{"formula": "trigonal Sm2O2S(0001) deposited on monoclinic As2Te3(001), coincidence cell 2", "xc": "ML-r2SCAN+rVV10", "interface dipole [eV]": -0.2}
{"formula": "α-BiTaO4(010) deposited on tetragonal SnO2(110)", "xc": "ML-r2SCAN+rVV10", "interface dipole [eV]": -1.6}
{"formula": "cubic CsPbCl3(110) deposited on monoclinic La2Si2O7(100)", "xc": "ML-r2SCAN+rVV10", "interface dipole [eV]": 1.0}
{"formula": "cubic YB12(111) deposited on cubic GeTe(111)", "xc": "ML-r2SCAN+rVV10", "interface dipole [eV]": 1.1}
{"formula": "I213 Hg3S2Cl2(100) on I4mm Pb2ZrTiO6(100) [perovskite (110)], fit 2", "xc": "ML-r2SCAN+rVV10", "interface dipole [eV]": 0.5}
{"formula": "B2 YAg(110) deposited on MoSi2-type OsAl2(001)", "xc": "ML-r2SCAN+rVV10", "interface dipole [eV]": 0.1}
{"formula": "orthorhombic Mo2C(111) deposited on wolframite InNbO4(110), coincidence cell 2", "xc": "ML-r2SCAN+rVV10", "interface dipole [eV]": -0.2}
{"formula": "orthorhombic GeS(100) deposited on trigonal CaCd2As2(0001)", "xc": "ML-r2SCAN+rVV10", "interface dipole [eV]": 0.0}
{"formula": "cubic ZnGa2O4(110) deposited on tetragonal MgF2(110)", "xc": "ML-r2SCAN+rVV10", "interface dipole [eV]": 0.0}
{"formula": "hexagonal NbSe2(0001) deposited on tetragonal NiF2(101)", "xc": "ML-r2SCAN+rVV10", "interface dipole [eV]": -0.1}
{"formula": "Pm-3m AuZn(110) on Pnma Sb2S3(100)", "xc": "ML-r2SCAN+rVV10", "interface dipole [eV]": 0.4}
{"formula": "cubic PbTe(110) deposited on cubic BeSe(100)", "xc": "ML-r2SCAN+rVV10", "interface dipole [eV]": -0.9}